Estimates from a network trained on simulations for known or invented materials.

Sn2LiTl3F12 (P41212) / ML-r²SCAN / effective hole mass 5.1 m₀
C₁₄H₁₈F₂S₂ (C2, No. 5) / ML-r²SCAN+rVV10 / effective hole mass 6.2 m₀
KNa2HfInAg2F12 (P-1) / ML-r²SCAN / effective hole mass 19.6 m₀
SrLaGa3P2Se6O6 (P-1) / ML-r²SCAN / effective hole mass 2.00 m₀
LaTe2O5Br (I4/mmm) / ML-r²SCAN / effective hole mass 1.23 m₀
BeSb2Xe5F22 (Fmmm) / ML-r²SCAN / effective hole mass 6.3 m₀
AgAsAl₂Se₆ (R3̄, No. 148) / ML-r²SCAN+rVV10 / effective hole mass 0.82 m₀
Zr₃Th₂Hf₇Sr₆N₂₀ (P1̄, No. 2) / ML-r²SCAN / effective hole mass 0.83 m₀
Y5AlSi6O21 (C2) / ML-r²SCAN / effective hole mass 7.0 m₀
scandium indium sulfide (Sc₃InS₆) (R3, No. 146) / ML-r²SCAN / effective hole mass 0.92 m₀
Na2CuNiCl6 (I4/mmm) / ML-r²SCAN+U / effective hole mass 1.85 m₀
SrErO₄B (Pnma, No. 62) / ML-r²SCAN / effective hole mass 2.51 m₀
C₂₂H₃₄Al₂N₂ (P1̄, No. 2) / ML-r²SCAN+rVV10 / effective hole mass 6.9 m₀
BaTa₂O₁₁P₂ (R3̄m, No. 166) / ML-r²SCAN / effective hole mass 3.20 m₀
Na₅SbO₅ (C2/m, No. 12) / ML-r²SCAN, averaged at 300 K, over all directions / direction-averaged hole mass 6.1 m₀
CdC₅ONH₅Cl₂ (C2/c, No. 15) / ML-r²SCAN+rVV10 / effective hole mass 3.8 m₀